According to ML-HSE06, a missing Th atom in Th₇ZrO₁₆ (P1̄, No. 2) (remark: further charges may be stable) has a (1−/0) defect level above the top of the valence band of 1.4 eV.
At the ML-HSE06 level, interstitial H in MgMoO4 (C2/m) (remark: further charges may be stable) shows a (1−/0) defect level above the top of the valence band of 4.9 eV.